compound  functional  remark  modulus of elasticity [GPa]
amorphous As18Ge17Ga19Se46  ML-r2SCAN+rVV10  a learned potential made the glass  32.9